Surrogate-model predictions

PdSi(101)/LaRh(010) interface; surrogate r2SCAN+rVV10; ideal work of separation 2.1 J m⁻²
Hf3Si2(111)/Ba2TiSi2O8(110) interface; surrogate r2SCAN+rVV10 (remark: this method failed a lab check: work of separation); ideal work of separation 1.9 J m⁻²
CoGe2(110)/In(101) interface; surrogate r2SCAN+rVV10; ideal work of separation 1.9 J m⁻²
R-3c Zr3O(0001) on Pm-3m TmIn3(111); surrogate r2SCAN+rVV10; ideal work of separation 3 J m⁻²
Y5Ge3(0001)/Mg(0001) interface; surrogate r2SCAN+rVV10; ideal work of separation 1.5 J m⁻²
Ni(001)/WO3(010) stack; surrogate r2SCAN+rVV10 (remark: this method failed a lab check: a work of adhesion's change between two substrates); ideal work of separation 1.1 J m⁻²
Hf3Ge2(110)/CsCuO(100) interface; surrogate r2SCAN+rVV10 (remark: this method failed a lab check: work of separation); ideal work of separation 1.7 J m⁻²
Fm-3m NbC(100) on P6/mmm LaGa2(10-12); surrogate r2SCAN+rVV10; ideal work of separation 1.7 J m⁻²
I4/mmm SrGa4(103) on Pm-3m FeRh(110); surrogate r2SCAN+rVV10; ideal work of separation 2.4 J m⁻²
Sn(101)/ScVO4(100) interface; surrogate r2SCAN+rVV10 (remark: this method failed a lab check: work of separation); ideal work of separation 0.5 J m⁻²
Pm-3m ScPt3(111) on Fm-3m Ag(100); surrogate r2SCAN+rVV10; ideal work of separation 2.7 J m⁻²
Fm-3m KCl(100) on Fm-3m NaBr(100); surrogate r2SCAN+rVV10; ideal work of separation 0.2 J m⁻²